ML-r2SCAN+rVV10 with HSE06 band edges predicts that the Dy_Se defect in monoclinic dysprosium(III) selenide (Dy₂Se₃) [C2/m, No. 12] (remark: further charges may be stable; 4f levels left out) has a transition level above valence band (+1/0) of 1.81 eV.

ML-DFT (r2SCAN) predicts that a-Y₃₈.₆Si₅.₈O₂₇.₈N₂₇.₈ (remark: a learned potential made the glass) has a static dielectric constant of 20.2.

ML-DFT (r2SCAN) gives monoclinic Ge₃MoN₃ [C2/c, No. 15] a predicted band gap of 0.00 eV.

ML-DFT (r2SCAN) predicts that rhombohedral ZrPd₂₄Au₁₂S [R3̄m, No. 166] has a bulk modulus of 169 GPa.

ML-r2SCAN+rVV10 gives glassy aluminum barium oxynitride (Al0.87Ba0.13O1.08N0.237) (remark: a learned potential made the glass) a density of 3.52 g/cm³.

ML-DFT (r2SCAN) gives triclinic HfZr₂Sc₉ [P1, No. 1] a plasma frequency of 1.78 eV.

an ML model of the study of a defect (r2SCAN, against HSE06's band edges) gives La on Sr's site in SrMg2Bi2 [C2/m] (remark: further charges may be stable) a defect's formation energy in mid-gap, under the growth that favours it of 0.10 eV.

ML-DFT (r2SCAN) predicts that the V_Co⁰ defect in orthorhombic Tc₂CoB [Cmcm, No. 63] (Co-rich regime) has a formation energy of 1.85 eV.

ML-r2SCAN+rVV10 predicts that Y and Ru on each other's sites in Y3RuSe [P21/m] (charge: 0) has an energy to exchange two nearby atoms of 3.49 eV.

ML-r2SCANh gives MgZnIn4Ge2N8 [Pm] a predicted band gap of 1.70 eV.

ML-DFT (r2SCAN) gives cubic Ba₅Ir₆O₁₈ [Im3̄, No. 204] a shear modulus of 48.5 GPa.

ML-DFT (r2SCAN) gives Sr8Hf6Si2O25 [P-1] a predicted band gap of 3.02 eV.